# Estimates from a network trained on simulations

crystal	space group	method	modulus of elasticity in shear [GPa]
orthorhombic W₃Ni₂Ir₂	No. 65	ML-r2SCAN meta-GGA	152
Y6Ag4Te3Au2S9	P21	ML-r2SCAN meta-GGA	24
hexagonal SmMg₃Sn₂	No. 191	ML-r²SCAN+rVV10	29
orthorhombic MgSn₂SeS₂	No. 62	ML-r²SCAN+D4	17
monoclinic Ti₁₅ReGe₁₆	No. 8	ML-r2SCAN meta-GGA	69
triclinic Ba₃CO₄	No. 2	ML-r2SCAN meta-GGA	24
tetragonal LiCa₂AlTe₄	No. 121	ML-r²SCAN+rVV10	13
tetragonal Hf₅Sc₅Ga₂MoC₉	No. 123	ML-r2SCAN meta-GGA	125
orthorhombic Zr₅Mn₂P₅Ir₃	No. 47	ML-r2SCAN meta-GGA	94
trigonal TiMnAs₂	No. 164	ML-r2SCAN meta-GGA	57
orthorhombic SrAu₂Ga₅	No. 71	ML-r2SCAN meta-GGA	29
rhombohedral USb	No. 166	ML-r²SCAN+rVV10	33